Estimates, from a fitted model

# ML-estimated ionization energy [eV]
MgSnP2 5.7
SnLaBeP3 4.7
BaCaAlGeN 2.4
CH6NPdCl3 6.7
ZrS1.63Se0.37 6.8
GdNO4 8.3
ZrS0.97Se1.03 6.5
Gd4N2O3 4.5
SrSe4Sb2 5.4
AlCu3S3 5.5
SnTe0.97Se1.03 5.6
PbAl12O19 7.2
SrSnAs2 4.6
CsK0.2Na1.8Sb 2.3
Te0.49Se0.51 5.6
AlS 6.6
Mo0.94W0.06O2 5.2